Surrogate-model predictions

Calculations on Zn on Si's site next to Zn on Zr's site in ZrSiO4 (space group I41/amd) with ML-HSE06 yield a binding energy (positive if they attract) (Zn_Si(0) + Zn_Zr(-2) → Zn_Si–Zn_Zr(-2)) of 0.79 eV.
Calculations on the complex formed by a Sb substitutional on Si and a Cl substitutional on C in 4H-SiC (space group P63mc, No. 186) with ML-predicted HSE06 yield a binding energy (positive if they attract) (Fermi level at the conduction band's bottom) of 1.16 eV.
Calculations on N on O's site next to interstitial K in monoclinic HfO2 (space group P21/c) with ML-HSE06 yield a binding energy (positive if they attract) (N_O(+4) + K_i(+1) → N_O–K_i(+5)) of -0.42 eV.
Calculations on the complex formed by a La substitutional on Hf and a Ga substitutional on Hf in ZrHfO4 (space group Pc, No. 7) (alloy in an ordered configuration) with ML-estimated HSE06 yield a binding energy (positive if they attract) (Ga_Hf(+1) + La_Hf(+1) → Ga_Hf–La_Hf(+2)) of 1.06 eV.
With ML-estimated HSE06, we obtain for Sc on Al's site next to Y on Al's site in α-Al2O3 (space group R-3c) a binding energy (positive if they attract) (Sc_Al(0) + Y_Al(0) → Sc_Al–Y_Al(0)) of 0.11 eV.
Calculations on K on Ga's site next to Ti on In's site in InGaZnO4 (space group P2/m) (an ordered alloy) with ML-HSE06 yield a binding energy (positive if they attract) (K_Ga(-1) + Ti_In(+1) → K_Ga–Ti_In(0)) of 0.72 eV.
With ML-estimated HSE06, we obtain for the complex formed by an Y substitutional on Cd and a N substitutional on Te in CdTe a binding energy (positive if they attract) (Fermi level at the valence band's top) of 0.67 eV.
Calculations on the complex formed by a N vacancy and a Cl substitutional on N in AlN with surrogate HSE06 yield a binding energy (positive if they attract) (between neutral defects) of 2.34 eV.
Calculations on the complex formed by a Ta substitutional on Ga and a Mg substitutional on Ga in monoclinic Ga2O3 with estimated HSE06 yield a binding energy (positive if they attract) (Fermi level at the host's own trapped hole's level) of 0.28 eV.
With estimated HSE06, we obtain for the complex formed by a C interstitial and a Fe substitutional on Zn in ZnO a binding energy (positive if they attract) (Fe_Zn(+1) + C_i(+2) → Fe_Zn–C_i(+3)) of -1.06 eV.
Calculations on the complex formed by a N substitutional on F and a C substitutional on F in fluorite CaF2 with ML-estimated HSE06 yield a binding energy (positive if they attract) (between neutral defects) of 5.4 eV.
With surrogate HSE06, we obtain for the complex formed by a Ta substitutional on Y and a F substitutional on O in cubic Y2O3 a binding energy (positive if they attract) (between neutral defects) of 0.48 eV.
Calculations on the complex formed by a Mn interstitial and an O substitutional on N in GaN with ML-estimated HSE06 yield a binding energy (positive if they attract) (O_N(+1) + Mn_i(0) → O_N–Mn_i(+1)) of 0.13 eV.
With surrogate HSE06, we obtain for Al on W's site next to interstitial Fe in 2H-WSe2 (space group P63/mmc) a binding energy (positive if they attract) (Fermi level at the conduction band's bottom) of 1.38 eV.
Calculations on S on O's site next to W on In's site in bixbyite In2O3 (space group Ia-3) with ML-predicted HSE06 yield a binding energy (positive if they attract) (S_O(+2) + W_In(+3) → S_O–W_In(+5)) of -1.6 eV.
With surrogate HSE06, we obtain for the complex formed by a Ni interstitial and a Na interstitial in Si a binding energy (positive if they attract) (between neutral defects) of 0.06 eV.
With ML-predicted HSE06, we obtain for the complex formed by a Na interstitial and a F interstitial in MgO a binding energy (positive if they attract) (Fermi level at the conduction band's bottom) of 0.72 eV.
With ML-HSE06, we obtain for the complex formed by a substitutional Te dopant and a substitutional S dopant in Ge a binding energy (positive if they attract) (S_Ge(0) + Te_Ge(+2) + 2 e⁻ → S_Ge–Te_Ge(0)) of 1.67 eV.
Calculations on N on O's site next to Si on O's site in monoclinic ZrO2 (space group P21/c) with ML-HSE06 yield a binding energy (positive if they attract) (Fermi level at the conduction band's bottom) of -0.28 eV.
With ML-predicted HSE06, we obtain for Sn on B's site next to interstitial H in h-BN (space group P63/mmc) a binding energy (positive if they attract) (between neutral defects) of 4.19 eV.
With surrogate HSE06, we obtain for the complex formed by a Na interstitial and a Ba substitutional on Si in alpha-quartz SiO2 a binding energy (positive if they attract) (Fermi level at the conduction band's bottom) of 0.7 eV.
With ML-estimated HSE06, we obtain for the complex formed by a Ni interstitial and a K interstitial in cubic diamond (C) a binding energy (positive if they attract) (between neutral defects) of 2.49 eV.
Calculations on the complex formed by an O interstitial and a C interstitial in beta-Si3N4 with surrogate HSE06 yield a binding energy (positive if they attract) (Fermi level at mid-gap) of 2.43 eV.
Calculations on the complex formed by a Be interstitial and a Sr substitutional on Ga in CuAu-I ordered GaInAs2 (space group P-4m2, No. 115) (alloy in an ordered configuration) with ML-predicted HSE06 yield a binding energy (positive if they attract) (between neutral defects) of 1.52 eV.